Machine-learning estimates, not calculations

At the surrogate DFT-HSE06 level, the As-Ta pair (As_O–Ta_Hf) in baddeleyite-type hafnium dioxide (remark: shallow levels aren't counted) shows a transition level above valence band (+6/+4) of 1.43 eV.